Rough figures, taken from calculations and perturbed at random

Formula; Space group; System; Functional; Remark; Result
m-HfO2; -; copper-strontium pair (Cu_{i}–Sr_{Hf}); approximate DFT-HSE06; the host may rearrange around Sr_Hf–Cu_i(-3); Eb (positive if bound) for (Sr_{Hf}–Cu_{i})³⁻ from Sr_{Hf}²⁻ + Cu_{i}¹⁻ 0.25 eV
HfZrO4; Pc, monoclinic; yttrium-tantalum pair (YZr–TaHf), ordered alloy phase; approximate DFT-HSE06; -; (1+/0) defect level below the bottom of the conduction band 4.99 eV
4H-SiC; P63mc, hexagonal; vanadium-on-silicon substitution neighboring a scandium-on-silicon substitution; approximate DFT-HSE06; -; (1-/2-) defect level above the top of the valence band 3.2 eV
α-Al2O3; R-3c, rhombohedral; silicon-carbon pair (SiAl–CAl); approximate DFT-HSE06; "C_Al–Si_Al(-2) has rearranged away from the named sites; the host may rearrange around C_Al–Si_Al(-2)"; (1-/2-) defect level above the top of the valence band 5.37 eV
wurtzite AlN; P63mc; Ca on Al's site next to O on N's site; approximate DFT-HSE06; -; Eb (positive if bound) for neutral defects 5.59 eV
alpha-SnO; P4/nmm; K on Sn's site next to Y on Sn's site; approximate DFT-HSE06; -; Eb (positive if bound) for Fermi energy at the conduction band edge 0.5 eV
ZrSiO4; I41/amd; vacancy of O next to a vacancy of O; approximate DFT-HSE06; -; Eb (positive if bound) for (V_{O}–V_{O})⁴⁺ from V_{O}²⁺ + V_{O}²⁺ 0.91 eV
cubic diamond (C); -; germanium-vacancy complex (VC–GeC); approximate DFT-HSE06; -; (1+/0) defect level above the top of the valence band 0.77 eV